Calculated results with some random noise added

Compound; Symmetry; Case; Theory; Remark; Result
HfO2; Pca21; Ta on Hf's site next to Zr on Hf's site; approximate hybrid DFT (HSE06); -; transition level below conduction band (+1/0) 1.49 eV
monoclinic ZrO2; P2_1/c; niobium incorporated on the zirconium sublattice next to nitrogen incorporated on the oxygen sublattice (NbZr–NO); approximate hybrid DFT (HSE06); -; transition level below conduction band (-1/-2) 0.55 eV
bixbyite Sc2O3; -; hydrogen interstitial next to a missing oxygen atom (H_i–v_O); approximate hybrid DFT (HSE06); the atom fills the vacancy; transition level below conduction band (0/-1) 0 eV